Task: estimate the ML-r2SCAN result for HfLi6Ga6 (Imm2).
Answer: estimated band gap 0.0 eV

Task: estimate the ML-r2SCAN result for Sc<sub>2</sub>BeC<sub>2</sub> (I4/mmm).
Answer: average linear thermal expansion coefficient at 300 K 7 ×10⁻⁶ K⁻¹

Task: estimate the ML-DD-r2SCANH with spin-orbit coupling result for LaTiSbO<sub>6</sub> (P312).
Answer: estimated band gap 5.6 eV

Q: What does ML-r2SCAN+rVV10 with HSE06 band edges give for NaTl-type LiGa(100)/tetragonal Ba<sub>2</sub>SnO<sub>4</sub>(001) (remark: this method failed a lab check)?
A: The electron barrier height is 0.8 eV.

Q: What does ML-r2SCAN+rVV10 give for amorphous Al58Zr35Ba7 oxide (remark: a learned potential made the glass)?
A: The density is 4.3 g/cm^3.

Q: What does ML-HSE06+SOC give for In0.3125Al0.6875As0.5625P0.4375/Si0.875Ge0.125 on GaAs(110) (remark: this method failed a lab check)?
A: The valence band offset (In<sub>0.3125</sub>Al<sub>0.6875</sub>As<sub>0.5625</sub>P<sub>0.4375</sub> relative to Si<sub>0.875</sub>Ge<sub>0.125</sub>) is -0.5 eV.

Task: estimate the ML-r2SCAN result for Ca<sub>2</sub>TiTaO<sub>6</sub> (C2/m) (300 K).
Answer: lattice thermal conductivity without isotope scattering 6 W/m·K

Task: estimate the ML-r2SCAN result for amorphous HfO<sub>2</sub> with a TiCa metal gate (remark: a learned potential made the glass).
Answer: unrelaxed W<sub>ad</sub> 3.2 J/m²

Task: estimate the ML-r2SCAN+rVV10 result for Rh(001) on a delafossite-type PtCoO<sub>2</sub>(11−20) substrate (remark: this method failed a lab check).
Answer: W<sub>sep</sub> 3.0 J/m²

Task: estimate the ML-HSE06 result for Sc2PdPtSe12 (I-42m).
Answer: estimated band gap 0.1 eV

Q: What does ML-r2SCAN+rVV10 with HSE06 band edges give for monolayer MoSSe (Se side down) contacted by MoSi<sub>2</sub>(110) (remark: this method failed a lab check)?
A: The electron barrier height is 0.7 eV.

Q: What does ML-r2SCAN give for the (211) surface of URh₂Ge₂ (I4/mmm)?
A: The work function φ is 4.0 eV.